Machine-learning estimates, not calculations

With surrogate r2SCAN+rVV10, we obtain for tetragonal Ta2Ni(211) covered by orthorhombic Pd3Te2(010) a work of separation per unit area of 3.98 J/m^2.

Calculations on orthorhombic SrHfO3(101) covered by tetragonal CuMnAs(001) with surrogate r2SCAN+rVV10 (remark: this method failed a lab check: work of separation) yield a work of separation per unit area of 1.42 J/m^2.

With surrogate r2SCAN+rVV10, we obtain for rhombohedral NiTiO3(0001) covered by trigonal CaCd2As2(0001) a work of separation per unit area of 1.2 J/m^2.

Calculations on tetragonal BaTe2(112) covered by cubic Tl2PtCl6(100) with surrogate r2SCAN+rVV10 yield a work of separation per unit area of 0.43 J/m^2.

Calculations on cubic ZnAl2O4(100) covered by ilmenite-type CaSnO3(01-12) with surrogate r2SCAN+rVV10 yield a work of separation per unit area of 2.69 J/m^2.

With surrogate r2SCAN+rVV10, we obtain for orthorhombic Cu3Ge(001) covered by fcc Au(111) a work of separation per unit area of 2.38 J/m^2.

With surrogate r2SCAN+rVV10, we obtain for hexagonal V2AlC(0001) covered by cubic ZrN(100) a work of separation per unit area of 2.91 J/m^2.

Calculations on hexagonal Mg(10-10) covered by hexagonal Hf5Ge3(10-10) with surrogate r2SCAN+rVV10 yield a work of separation per unit area of 2.44 J/m^2.

With surrogate r2SCAN+rVV10, we obtain for cubic YPo(100) covered by trigonal IrGe4(10-10) a work of separation per unit area of 1.61 J/m^2.

With surrogate r2SCAN+rVV10, we obtain for trirutile ZnSb2O6(100) covered by hexagonal Tc(0001) (remark: this method failed a lab check: work of separation) a work of separation per unit area of 3.11 J/m^2.

With surrogate r2SCAN+rVV10, we obtain for Im-3m Mo(111) on P6/mmm MgB2(10-11) a work of separation per unit area of 3.38 J/m^2.

With surrogate r2SCAN+rVV10, we obtain for orthorhombic FeSe2(101) covered by rhombohedral Ni3Se2(01-12) (remark: this method failed a lab check: work of separation) a work of separation per unit area of 0.52 J/m^2.